Estimated by a model fitted to DFT

## hexagonal AlN(10-10) deposited on orthorhombic Ca2Sn(001)
ML-estimated r²SCAN+rVV10 results
work of separation: 1.33 J/m²